ML-r²SCAN gives a neutral N vacancy in Al4As3N [P-43m] (N-rich) a formation energy of 3.8 eV.

ML-r²SCAN+rVV10 predicts that V_{S}[0] in Li₄SiS₄ [Pnma] (S-rich growth conditions) has a formation energy of 3.2 eV.

ML-r²SCAN gives V_{N}[0] in Ti₂W₁₀N₁₃ [P4/mbm] (N-rich growth conditions) a formation energy of 0.9 eV.

ML-r²SCAN+rVV10 gives V_{Li}[0] in Li₂O₃ [Pmmn] (Li-rich growth conditions) a formation energy of 3.5 eV.

ML-r²SCAN+rVV10 gives V_{Se}[0] in CaPbSe₂ [R3̄m] (Se-rich growth conditions) a formation energy of 3.6 eV.

ML-r²SCAN+rVV10 gives V_{Bi}[0] in KRhBi [P4/nmm] (Bi-rich growth conditions) a formation energy of 2.5 eV.

ML-r²SCAN+rVV10 predicts that a neutral K vacancy in K4PdTe2S8 [P-1] (K-rich) has a formation energy of 3.9 eV.

ML-r²SCAN predicts that V_{S}[0] in PtS [P4₂/m] (S-rich growth conditions) has a formation energy of 3.9 eV.